# Surrogate-model predictions for materials that may not exist

When CuAgB2S4 [P1, no. 1] is calculated with ML-HSE06, the electronic permittivity is 6.6. When ordered AsPSe2.5S2.5 [P21, no. 4] is calculated with ML-r2SCAN and r2SCAN+rVV10, the electronic permittivity is 5.7. We ran ML-HSE06 on Ag6Cu3Te8P3S4 [P2/c, no. 13] and found that its electronic permittivity is 10. When Pt3Ag2CuHfO10 [P21/c, no. 14] is calculated with ML-r2SCANh, the electronic permittivity is 6.4. We ran ML-r2SCAN on Cd2HgRb2Te4 [Ibam, no. 72] and found that its electronic permittivity by r2SCAN is 6.1. We ran ML-HSE06 on strontium selenide (SrSe) [P63mc, no. 186] and found that its electronic permittivity is 4.0. When SnZnAg2Se3S [Cm, no. 8] is calculated with ML-r2SCAN, the electronic permittivity is 9. We ran ML-HSE06 on FeBa2N2 [P-1, no. 2] and found that its electronic permittivity is 7.2.